These calculated values have been blurred a little, so none is exact

baddeleyite-type hafnium oxide, complex formed by hafnium-site barium and oxygen-site nitrogen / approximate HSE06 (remark: Ba_Hf–N_O(+4) may not be converged; the host may rearrange around Ba_Hf–N_O(+4); the host may rearrange around Ba_Hf(0)) / binding energy E_b (Ba_Hf^× + N_O^•••• → (Ba_Hf-N_O)^••••, > 0 is attractive): 1.5 eV
GaN (gallium nitride), complex formed by gallium-site aluminum and gallium-site iron / approximate HSE06 / binding energy E_b (neutral pair from neutral constituents, > 0 is attractive): -0.27 eV
α-alumina [#167], complex formed by oxygen-site fluorine and aluminum-site hafnium / approximate HSE06 / binding energy E_b (F_O′ + Hf_Al^× → (F_O-Hf_Al)′, > 0 is attractive): 2.44 eV
4H-silicon carbide, complex formed by a carbon-on-silicon antisite defect and silicon-site gallium / approximate HSE06 / binding energy E_b (C_Si^× + Ga_Si^× → (C_Si-Ga_Si)^×, > 0 is attractive): 0.41 eV